cubic Ir3YSi (#221), (110) slab by ML-GGA-PBEsol -> surface energy 2.26 J/m2
monoclinic MnNiLa2O6 (#14) by ML-r2SCAN+U -> mean electron mass 1.29 m_e
OsAg2 (Pa-3), (110) surface by ML-r2SCAN meta-GGA -> surface energy 1.28 J/m2
Pb2MgO5 (Cmcm) by ML-r2SCAN meta-GGA -> mean electron mass 0.236 m_e
triclinic Al2GeO5 (#2), Ge self-interstitial, at the chemical potential limit most favorable to the defect by ML-r2SCAN with HSE06 band edges (remark: further charges may be stable) -> formation energy with Fermi level in mid gap 5.57 eV
cubic Cr3In2O12 (#198) by ML-r2SCAN meta-GGA -> hole mass 19.3 m_e
Ge2SSe (R3m), Al on Ge's site, in the growth that favours it most by ML-r2SCAN+rVV10 with HSE06 band edges (remark: further charges may be stable) -> formation energy with Fermi level in mid gap 1.46 eV
PtTe/ML MoS2 contact by ML-r2SCAN+rVV10 -> unrelaxed work of separation 0.33 J/m²
β-Ga0.75Al1.25O3/β-Al0.5In0.25Ga1.25O3 heterojunction (substrate: β-Al0.25Ga1.75O3(010)) by an ML model of a dielectric-dependent hybrid with spin–orbit coupling (remark: this method failed a lab check) -> electron barrier from the first layer into the second -1.10 eV
IGTO glass (Sn:Ga:In = 76:20:4) by ML-r2SCAN meta-GGA (remark: a learned potential made the glass) -> static dielectric constant 14.2
KZnNO4 (P2/m) by ML-HSE06 hybrid DFT -> electronic permittivity 2.35
Pt3La on amorphous ZrO2 by ML-r2SCAN meta-GGA (remark: a learned potential made the glass) -> unrelaxed work of separation 2.52 J/m²